Approximate values: calculated results with some random noise added.

Next is a pair made of oxygen-site carbon and hafnium-site titanium in o-hafnium dioxide (Pca2$_1$), where approximate DFT-r2SCAN puts the binding energy (positive if they attract) (C_O(+2) + Ti_Hf(0) → C_O–Ti_Hf(+2)) at about 2.07 eV.
As for a pair made of arsenic-site carbon and a vacancy on the arsenic sublattice in cubic gallium(III) arsenide (remark: v_As can rearrange into a lower defect), the binding energy (positive if they attract) (C_As(-1) + v_As(-1) → C_As–v_As(-2)) with approximate DFT-HSE06 comes out at about -0.24 eV.
For the electron barrier from the lower sheet into the upper of In2Se3-oct on HfSeS, approximate r2SCAN+rVV10 with HSE06 band edges yields about -0.47 eV.
In the approximate r2SCAN+rVV10 with HSE06 band edges description of monolayer ZrNBr stacked on monolayer ZrSe$_3$, the electron barrier from the lower sheet into the upper is -0.60 eV.
With exchange and correlation described by approximate PBE0, the transition level above valence band (0/-2) for a pair made of boron-site magnesium and nitrogen-site oxygen in c-boron nitride (remark: at or just beyond a band edge in HSE06) is 6.46 eV.
Evaluating the unrelaxed work of separation for an Ir$_3$Co gate on a-HfO$_2$ (remark: a learned potential made the glass) with approximate DFT-r2SCAN gives 1.61 J/m².
The value we adopt for the approximate PBE0 transition level above valence band (-2/-4) of a vacancy on the germanium sublattice in hexagonal germanium oxide (remark: v_Ge(-4) may not be converged; v_Ge can rearrange into a lower defect) is 4.7 eV.
Within approximate DFT-HSE06, the binding energy (positive if they attract) (between neutral defects) for a pair made of gallium-site boron and gallium-site copper in zinc-blende gallium(III) arsenide comes to -0.43 eV.
System: a pair made of hafnium-site tantalum and a hydrogen interstitial in ordered Hf$_{0.5}$Zr$_{0.5}$O$_2$ (Pc, alloy with ordered site occupancy); functional: approximate DFT-HSE06; binding energy (positive if they attract) (Fermi level at mid-gap): about -0.1 eV.
